Estimates, from a fitted model

For each compound: ML-estimated volume modulus [GPa]; ML-estimated shear modulus [GPa]; ML-estimated formation enthalpy [eV/atom]; ML-estimated melting temperature [K]
CsTl₀.₈₉Br₀.₀₅Cl₂.₉₅, 16.9 7.2 -1.52 689
MnSi5P [P4/mmm], 107 80 -0.16 1281
Hf₃Rh₂Se₃S₆, 47.9 29 -1.27 1550
HoSnPt₂, 140 50 -1.03 1944
Sn13C2, 58 24 0.19 629
EuRhGa₃, 82 40 -0.72 1295
GdCoO₃ [R3̄c, rhombohedral], 172 90 -2.58 2052
CsSb3ICl15, 9.1 4.8 -0.93 404
ErZnO₃, 161 62 -2.84 1904
BrS₃, 9.7 5.9 -0.06 355
Ge3W2C5, 212 140 0.13 1915
RuN₃, 116 70 0.52 884
GaNO₃, 48.6 23 -0.97 699
Fe0.5Bi0.5 [Im-3m], 63 33 0.16 1079
BaGd2Al2O7, 155 90 -3.62 2097
CS3, 12.6 7.7 0.14 442
Ti2GaC0.3N0.7 [P63/mmc], 179 110 -1.13 2106
P₃Co₈Se [P6₃/mmc, hexagonal], 187 76 -0.44 1442
LiMnC3O3 [P21/c], 48.7 21 -1.14 1000
K₀.₉₉Cs₀.₀₁P₃H₂O₉, 27.5 17 -2.20 689
CeFeMoRu [P63/mmc], 140 40 -0.17 1421
YGePt, 133 58 -1.16 1950
Gd₂MgAl₂O₇ [I4/mmm, tetragonal], 182 110 -3.60 2175
MgZr₂C, 100 60 -0.58 1895